Surrogate-model predictions

[ML-predicted r²SCAN+rVV10] P63/mmc Mg(10-10) on Fm-3m CoSi2(110): work of separation = 2.4 J/m²
[ML-predicted r²SCAN+rVV10] orthorhombic Y3Ge5(001)/tetragonal V3B2(100): work of separation = 3.49 J/m²
[ML-predicted r²SCAN+rVV10] I41md NbP(103) on P2/c InTaO4(110) (remark: this method failed a lab check: work of separation): work of separation = 1.28 J/m²
[ML-predicted r²SCAN+rVV10] V(110) on top of LaAlO3(10−14) (remark: this method failed a lab check: a work of adhesion's change between two substrates): work of separation = 2.37 J/m²
[ML-predicted r²SCAN+rVV10] cubic CsBr(100)/orthorhombic AlO2H(100): work of separation = 0.39 J/m²
[ML-predicted r²SCAN+rVV10] hexagonal Nb4AlC3(0001)/orthorhombic Pd7Se4(110): work of separation = 3.8 J/m²
[ML-predicted r²SCAN+rVV10] rhombohedral TlErS2(0001)/monoclinic Y2Si2O7(110): work of separation = 0.24 J/m²
[ML-predicted r²SCAN+rVV10] cubic Na2S(110)/orthorhombic Sb2Se3(100): work of separation = 0.33 J/m²